Throughout this document, values are a machine-learned model's estimates of what the named functional would produce, not calculations or measurements. Some random noise has been added.

Checked the surrogate r2SCAN segregation energy for C substituting for Si located at the Si(001)/YGe boundary (remark: an idealized interface) and got -0.3 eV.
For the segregation energy of Sn (white tin) on Si(111) with substitutional Zn on the Si site at the interface (remark: an idealized interface), surrogate r2SCAN yields -1.2 eV.
For one Zr atom in an interstitial position at the interface between Yb3Ge5 (AlB2 type with ordered vacancies) and Si(111) (remark: an idealized interface), surrogate r2SCAN gives the segregation energy (energy change on moving the dopant from inside the semiconductor to its most stable interface site) as -0.3 eV.
Surrogate r2SCAN best-site segregation energy for interstitial F at the interface between YRh and Si(111) (remark: an idealized interface): about -0.9 eV.
Question: For Nb at an interstitial site at the plane of contact between NiZn and Si(001) (remark: an idealized interface), what is the bulk-to-interface transfer energy (dopant energy at the best interface site minus that in the semiconductor) in surrogate r2SCAN? Answer: -2.1 eV.
Surrogate r2SCAN puts the best-site segregation energy for the La (fcc)/SiGe(110) heterointerface hosting interstitial Ru (remark: an idealized interface) at -1.3 eV.
